Estimated by a model fitted to DFT

ML-predicted HSE06 run on polar orthorhombic HfO2 (space group Pca21), one La atom in place of a host Hf atom and the Na interstitial side by side (remark: shallow levels aren't counted) finished: ε(+1/0) above the valence band maximum = 0.6 eV
ML-estimated HSE06 run on molybdenite (MoS2) (space group P63/mmc), nearest-neighbor pair of a Be atom at an interstitial site and Sb at a Mo site finished: binding energy (positive if they attract) (Sb_Mo(-1) + Be_i(+2) → Sb_Mo–Be_i(+1)) = 1.04 eV
ML-estimated HSE06 run on 4H-SiC (space group P63mc), Te_Si-O_i pair finished: pair binding energy at total charge -2 = 0.82 eV
ML-estimated HSE06 run on ZnTe (space group F-43m), nearest-neighbor pair of Fe in place of one Zn atom and Cu substituting for Zn finished: binding energy (positive if they attract) (Cu_Zn(0) + Fe_Zn(0) → Cu_Zn–Fe_Zn(0)) = 0.18 eV
ML-predicted HSE06 run on orthorhombic Si2N2O, O on N's site next to interstitial Li finished: binding energy for all-neutral constituents = 3.42 eV
ML-estimated HSE06 run on MgO (space group Fm-3m), interstitial Be next to interstitial N (remark: shallow levels aren't counted) finished: location of ε(+1/-1) above the valence band edge = 6 eV
ML-r2SCAN run on wurtzite ZnO, Zn-site La with an adjacent Zn vacancy in charge state -1 finished: migration enthalpy = 1.6 eV
ML-estimated HSE06 run on BAs (space group F-43m), vacancy-mediated K diffusion, zinc-blende, on B's site, paired with a vacancy of B, charge +1 finished: migration enthalpy = 3.59 eV